Output of a DFT surrogate (not first-principles results):

Formula; Space group; Theory; Bulk elastic modulus [GPa]
Y2Ni4ZnAs3; P-4m2; ML-DFT (r2SCAN); 135